At the ML-r2SCAN+rVV10 level, PaI2Br2 (Immm) shows an isotopically pure average lattice thermal conductivity at room temperature (r2SCAN, BTE) of 1.18 W/(m K).

At the ML-r2SCAN meta-GGA level, Rb3Zn7LiSn6Sb10 (R3c) (temperature: 300) shows an isotopically pure average lattice thermal conductivity at room temperature (r2SCAN, BTE) of 0.59 W/(m K).

According to ML-r2SCAN meta-GGA, SrZnS2 (P-4m2) has an isotopically pure average lattice thermal conductivity at room temperature (r2SCAN, BTE) of 2.82 W/(m K).

At the ML-r2SCAN+rVV10 level, MgSe (R-3m) (temperature: 300) shows an isotopically pure average lattice thermal conductivity at room temperature (r2SCAN, BTE) of 4.2 W/(m K).

At the ML-r2SCAN+rVV10 level, Mg3CdTe4 (P-4m2) (at 300 K) shows a lattice thermal conductivity without isotope scattering of 6.2 W/(m K).

According to ML-r2SCAN meta-GGA, Y2Pd(SO4)2(TeO3)2 (P-1) (absolute temperature 300 K) has a lattice thermal conductivity without isotope scattering of 1.84 W/(m K).

At the ML-r2SCAN meta-GGA level, BaZnSnPtS6 (C2/m) (at 300 K) shows a lattice thermal conductivity without isotope scattering of 3.4 W/(m K).

At the ML-r2SCAN meta-GGA level, MgZrNb2O8 (P2) shows an isotopically pure average lattice thermal conductivity at room temperature (r2SCAN, BTE) of 4.8 W/(m K).

According to ML-r2SCAN+rVV10, Cd3BeTe4 (I-42m) (temperature: 300) has an isotopically pure average lattice thermal conductivity at room temperature (r2SCAN, BTE) of 4.4 W/(m K).

According to ML-r2SCAN+rVV10, BiSbTe3 (P2/m) has an isotopically pure average lattice thermal conductivity at room temperature (r2SCAN, BTE) of 1.42 W/(m K).

According to ML-r2SCAN+rVV10, ZnCd3Te4 (R3m) has an isotopically pure average lattice thermal conductivity at room temperature (r2SCAN, BTE) of 4.0 W/(m K).

According to ML-r2SCAN meta-GGA, HgLuAlTe4 (I-4) has an isotopically pure average lattice thermal conductivity at room temperature (r2SCAN, BTE) of 0.75 W/(m K).

According to ML-r2SCAN+U, Ba15MgTe8O40 (P1) (at 300 K) has a lattice thermal conductivity without isotope scattering of 0.95 W/(m K).

At the ML-r2SCAN meta-GGA level, Mn2InPN4 (P2_1) shows an isotopically pure average lattice thermal conductivity at room temperature (r2SCAN, BTE) of 13.8 W/(m K).

At the ML-r2SCAN+rVV10 level, Na2AsS3 (C2/m) shows an isotopically pure average lattice thermal conductivity at room temperature (r2SCAN, BTE) of 1.25 W/(m K).

According to ML-r2SCAN+rVV10, Fr2ReCl6 (P21/c) (at 300 K) has a lattice thermal conductivity without isotope scattering of 0.50 W/(m K).